Within ML-DFT-HSE06, monoclinic ordered Cs<sub>3</sub>Mg<sub>0.5</sub>Zn<sub>1.5</sub>BeP<sub>3</sub> [C2/m] is found to have an estimated electronic band gap E<sub>g</sub> with SOC included of 1.8 eV.

Within ML-DFT-r2SCAN, orthorhombic Lu<sub>5</sub>Dy<sub>3</sub>O<sub>12</sub> (lutetium dysprosium oxide) [I2<sub>1</sub>2<sub>1</sub>2<sub>1</sub>] is found to have a maximum phonon frequency of 623 cm^-1.